Estimates from a network trained on simulations for materials that may not exist.

We ran ML-HSE on MnNiP₈ (P1̄, #2) and found that its predicted band gap is 0.06 eV.
When Sc₃SiS₂ (C2/m, #12) is calculated with ML-HSE, the predicted band gap is 0.00 eV.
When Cs4KCd3IrF14 (P-1) is calculated with ML-QSGW, the predicted band gap is 6.44 eV.
When Co₄Pd₅Pt₄ (I4/m, #87) is calculated with ML-HSE, the predicted band gap is 0.00 eV.
When YRhF₆ (R3̄, #148) is calculated with ML-HSE, the predicted band gap is 4.40 eV.
When NbRuS₄ (P1, #1) is calculated with ML-HSE, the predicted band gap is 0.21 eV.
When Fr₂MnF₆ (Cmme, #67) is calculated with ML-HSE, the predicted band gap is 4.85 eV.
When SrCaAgTe3 (Cmcm) is calculated with ML-HSE, the predicted band gap is 0.00 eV.
We ran ML-HSE on Sr₃PuN₄ (Fmm2, #42) and found that its predicted band gap is 1.34 eV.
When SnNbO₄ (Cmmm, #65) is calculated with ML-HSE, the predicted band gap is 0.91 eV.
When BP (Fddd, #70) is calculated with ML-HSE, the predicted band gap is 1.29 eV.
We ran ML-HSE on Cu₆Pd₆PtO₁₃ (R3̄m, #166) and found that its predicted band gap is 1.48 eV.
We ran ML-HSE on Fr₂K₇Ti₄HF₂₆ (Cm, #8) and found that its predicted band gap is 6.58 eV.
We ran ML-HSE on Ba₂Mg₄Sb₄O₁₃ (Pmmn, #59) and found that its predicted band gap is 3.55 eV.
When BaLuHO₂ (P3₁, #144) is calculated with ML-HSE, the predicted band gap is 4.94 eV.
When K8Na3Nb2O6F9 (I4/mmm) is calculated with ML-HSE, the predicted band gap is 4.10 eV.
When Mg₃ZnIn₈S₁₆ (Pm, #6) is calculated with ML-HSE, the predicted band gap is 2.17 eV.
When InAsO₄ (Pbcn, #60) is calculated with ML-HSE, the predicted band gap is 3.34 eV.
When Na₉Li₄GdSe₈ (Cm, #8) is calculated with ML-DD-RSH-CAM with spin-orbit coupling, the predicted band gap is 4.21 eV.
We ran ML-HSE on BaMg30RhO32 (P4/mmm) and found that its predicted band gap is 2.47 eV.
When K₃Sc₃TcO₈ (R3̄m, #166) is calculated with ML-HSE, the predicted band gap is 3.34 eV.
We ran ML-HSE on Ba₄Si₂CO₁₀ (Cc, #9) and found that its predicted band gap is 5.91 eV.
When Mn₈Sn₇PtS₁₆ (P1, #1) is calculated with ML-HSE, the predicted band gap is 1.03 eV.
We ran ML-HSE on Ba2SrPHC2O2 (C2/c) and found that its predicted band gap is 2.50 eV.